Estimated by a model fitted to DFT

formula; method; ideal work of separation (W_sep) [J/m^2]
discandium carbide (0001) [P3̄m1]/MgPd(111) [Pm3̄m]; ML-predicted r²SCAN+rVV10; 2.9